These notes report only estimates from a machine-learned model of what the named methods would give, not calculations or measurements. Some random noise has been added.

The table lists the ML-estimated r2SCAN energy of segregation (dopant at the optimal interface site minus dopant in the semiconductor) for the W/Si(111) heterointerface hosting interstitial H (remark: an idealized interface) as about -1.7 eV.
The ML-estimated r2SCAN bulk-to-interface segregation energy for interstitial Al at the interface that Ge(110) forms with AuGa (remark: an idealized interface) is -2.1 eV.
Method: ML-estimated r2SCAN; property: interface segregation energy (referenced to the dopant inside the semiconductor, negative if the best interface site attracts it); structure: P substituting for Si at the boundary between Si(001) and a film of Sc5Sn3 (remark: an idealized interface); value: -1.7 eV.
For the YGe/Ge(001) heterointerface hosting one Sb atom in place of a host Ge atom (remark: an idealized interface), the ML-estimated r2SCAN best-site segregation energy is -0.72 eV.
For a system consisting of As occupying one Si site at the HfSi/SiGe(110) interface (remark: an idealized interface), the ML-estimated r2SCAN interface segregation energy is -1.2 eV.
